# Neural-network predictions for known or invented materials (not simulated directly)

Crystal, Space group, Theory, max. plasma freq. [eV]
AgSm3O3, C2/m, ML-r2SCAN, 3.27